ML estimates for possibly hypothetical materials (not first-principles results)

ML-HSE06 run on AlScN2 (P3121) finished: optical dielectric constant = 5.28
ML-r2SCAN and HSE06 run on TaLa2LiO6 (P21/c) finished: optical dielectric constant = 4.15
ML-r²SCAN run on Zr3Pd4Sb2As2 (I-42m) finished: optical dielectric constant = 17.8
ML-r²SCAN run on Sr8P5I (I-4) finished: electronic dielectric permittivity εel (r2SCAN meta-GGA) = 6.81
ML-r²SCAN run on Zn2Sm2GeO7 (P-421m) finished: optical dielectric constant = 3.73
ML-HSE06 run on Mn6SmCa6S6O3F9 (P-3m1) finished: optical dielectric constant = 3.88
ML-r2SCAN+rVV10 and HSE06 run on CuC2O2N2H10Cl2 (P-1) finished: optical dielectric constant = 2.72
ML-HSE06, on the structure from r2SCAN+U run on Ni2Na2TeO6 (C2/m) finished: high-frequency dielectric constant (HSE06) = 3.26
ML-r2SCAN+U and HSE06 run on Cr2MgO6 (Amm2) finished: optical dielectric constant = 3.09
ML-r²SCAN run on defect chalcopyrite Al2ZnSe4 finished: optical dielectric constant = 5.64
ML-r²SCAN run on Li6YSb3 (R-3m) finished: electronic dielectric permittivity εel (r2SCAN meta-GGA) = 11.0
ML-r²SCAN run on LaAsS3 (Pna21) finished: electronic dielectric permittivity εel (r2SCAN meta-GGA) = 8.0
ML-HSE06, on the structure from r2SCANh run on δ-Mn2GeO4 finished: high-frequency dielectric constant (HSE06) = 4.09
ML-HSE06 run on K6SBr4 (P4/mnc) finished: optical dielectric constant = 2.59
ML-HSE06 run on NiGeOS (P-1) finished: optical dielectric constant = 7.60
ML-r²SCAN run on Nb2CaSr3O9 (P-3m1) finished: optical dielectric constant = 4.28
ML-r²SCAN run on MoNiO4 (Pbcn) finished: optical dielectric constant = 5.92
ML-r²SCAN run on FeGaSm3Na2S8 (P63) finished: electronic dielectric permittivity εel (r2SCAN meta-GGA) = 6.17
ML-HSE06, on the structure from r2SCAN run on Cr4Ti5GeO18 (P1) finished: optical dielectric constant = 5.31
ML-HSE06 run on EuLi2GeO4 (P3121) finished: optical dielectric constant = 3.28
ML-HSE06 run on Na2Nb2Se3S (Immm) finished: optical dielectric constant = 11.0
ML-r2SCAN and r2SCAN+rVV10 run on PbFr4Cl6 (R-3c) finished: optical dielectric constant = 2.85
ML-r2SCANh run on Ag3VAl6O13 (Ibam) finished: optical dielectric constant = 3.66
ML-HSE06 run on wolframite WNiO4 finished: optical dielectric constant = 4.88
ML-HSE06 run on BiVAlYO8 (Pc) finished: optical dielectric constant = 4.48
ML-r2SCAN and r2SCAN+rVV10 run on Si2P2S (Cmc21) finished: optical dielectric constant = 7.89
ML-r²SCAN run on Cd4Mg12Se15 (I-43m) finished: electronic dielectric permittivity εel (r2SCAN meta-GGA) = 4.68
ML-HSE06 run on Al5Th2Hf3B5O25 (Ibam) finished: optical dielectric constant = 3.49
ML-r2SCAN+rVV10 and HSE06 run on Mo2IrI9 (Pmmn) finished: optical dielectric constant = 6.17
ML-HSE06 run on Ba7SbV6O18 (R-3) finished: optical dielectric constant = 4.89
ML-HSE06 run on K3NdSb2O6 (P-3m1) finished: optical dielectric constant = 3.23
ML-HSE06 run on PtSiO4 (P-31m) finished: optical dielectric constant = 5.36